# Values estimated by a neural network (not simulated directly)

Pt3Si on Ge(001) was studied in ML-DFT-r2SCAN, where its γ_int equals 0.08 J/m^2.
CeTh6ZrO16 (F-43m) was studied in ML-DFT-r2SCAN, where its ε_elec from r2SCAN equals 5.00.
Within ML-r²SCAN+U, Cd2WMoO6 (#1) is found to have a modulus of rigidity of 65 GPa.
Te in hcp Co at 750 K was studied in ML-DFT-r2SCAN, where its grain-boundary segregation free energy ΔG_seg equals -0.75 eV.